These notes report only estimates from a machine-learned model of what the named methods would give, not calculations or measurements. Some random noise has been added.

With ML-estimated r2SCAN, the relaxed work of adhesion for the Zn(0001)/molybdenum disilicide-type MoSi2(110) junction incorporating 5.7 C atoms per square nanometre (remark: not checked against measurements) is 1.27 J/m².
We report the ML-estimated r2SCAN+rVV10 relaxed interfacial work of separation for a layer of Rh(001) on a substrate of HfO2(-111) (baddeleyite structure) with Ti impurities at 9.2e14 cm⁻² sandwiched between them (remark: this method failed a lab check: a work of adhesion's change between two substrates) as 2.1 J/m2.
Note that the ML-estimated r2SCAN relaxed separation work (lower of the values for leaving the impurity on the film or on the substrate) for Rh(001)/δ-MoN-type MoN(10-11) with 5.8e14 atoms/cm² of S between film and substrate (remark: not checked against measurements) is about 1.50 J/m².
The interfacial work of separation obtained with ML-estimated r2SCAN for CuPd(110) in contact with α-cristobalite-type SiO2(111) across an interface containing O at 10.5 atoms per nm² (remark: not checked against measurements) is 0.29 J/m2.
Based on ML-estimated r2SCAN+rVV10, the interfacial work of separation for the Nb(110)/TiN(110) (rock salt structure) boundary decorated with 2.3 atoms of Si per square nanometre (remark: this method has passed no lab check, and failed one on pairs that react) is estimated at 3.9 J/m².
At the ML-estimated r2SCAN level, the relaxed film-substrate work of separation for Ir(001) deposited over 3.8 S atoms per square nanometre on rutile-type IrO2(110) (remark: not checked against measurements) is about 0.9 J/m2.
For Al(111) on V-ended aluminium diboride-type VB2(0001) with 11.4 C atoms per square nanometre trapped beneath the film (remark: not checked against measurements), the relaxed separation energy per unit area at the ML-estimated r2SCAN level of theory is 4.22 J/m².
The table lists the ML-estimated r2SCAN work of adhesion (energy per area to part the interface into relaxed surfaces, leaving the impurity where the energy is lower) for the Mo(110)/N-ended ε-Fe2N-type Ta2N(11-21) boundary decorated with H at a coverage of 0.44 ML (remark: not checked against measurements) as 2.6 J/m².
We consider CuAu(101) on TiSi(210) (FeB structure) with F impurities at 3.4e14 cm⁻² where the two meet (remark: this method has passed no lab check, and failed one on pairs that react), for which the ML-estimated r2SCAN+rVV10 relaxed work of adhesion is about 1.4 J/m2.
Within ML-estimated r2SCAN+rVV10, the work of separation (relaxed, with the impurity staying on whichever surface gives the lower energy) for Cr(110) on rock salt-type VC(001) with an amount of C equivalent to 1/3 ML where the two meet (remark: this method has passed no lab check, and failed one on pairs that react) comes to 2.3 J/m².
[ML-estimated r2SCAN+rVV10] The relaxed interfacial work of separation for Rh(111) on K2NiF4-type Sr2TiO4(001) with an amount of H equivalent to 3/4 ML between them (remark: this method failed a lab check: a work of adhesion's change between two substrates) is 1.02 J/m².
For the interface between TiAl(101) and CrB-type TaB(111) containing 12.3 H atoms per square nanometre (remark: this method has passed no lab check, and failed one on pairs that react), the ML-estimated r2SCAN+rVV10 interfacial work of separation is 2.28 J/m².
